A fitted model's guesses for materials that may not exist.

We ran ML-r2SCAN meta-GGA on ScTiAl2C3Sb in P4/nmm and found that its bulk modulus B0 is 114 GPa.
When C14H28Ge2O8 in I212121 is calculated with ML-r²SCAN+rVV10, the bulk modulus B0 is 13.7 GPa.
When Ti8Si in P-3m1 is calculated with ML-r2SCAN meta-GGA, the bulk modulus B0 is 119 GPa.
When In2Zr4Mg2TbBa2 in F-43m is calculated with ML-r2SCAN meta-GGA, the bulk modulus B0 is 49.4 GPa.
When Sn2FeZr6 in P-62m is calculated with ML-r2SCAN meta-GGA, the bulk modulus B0 is 107 GPa.
When Ga4Cu3Mn in P4/mmm is calculated with ML-r2SCAN meta-GGA, the bulk modulus B0 is 108 GPa.
When In3Zn4Zr in I4/mmm is calculated with ML-r2SCAN meta-GGA, the bulk modulus B0 is 81 GPa.
We ran ML-r2SCAN meta-GGA on Y5Se6 in C2/m and found that its bulk modulus B0 is 67 GPa.
We ran ML-r²SCAN+rVV10 on RbGa4Ge3P3Ir2N6 in Cm and found that its bulk modulus B0 is 115 GPa.
We ran ML-r2SCAN meta-GGA on ErLuIn in P63/mmc and found that its bulk modulus B0 is 62 GPa.
When OsW2C in P-6m2 is calculated with ML-DFT (PBEsol), the bulk modulus B0 is 366 GPa.
When Pd6RhMn in P21/c is calculated with ML-r2SCAN meta-GGA, the bulk modulus B0 is 178 GPa.
We ran ML-r²SCAN+U on V3O4F2 in Pc and found that its bulk modulus B0 is 187 GPa.
When ScMn6AlGe5 in P-6m2 is calculated with ML-r2SCAN meta-GGA, the bulk modulus B0 is 108 GPa.
We ran ML-r2SCAN meta-GGA on LiMgGaP2 in Fdd2 and found that its bulk modulus B0 is 61 GPa.
When NaZn3AlSe5 in P212121 is calculated with ML-r²SCAN+rVV10, the bulk modulus B0 is 53 GPa.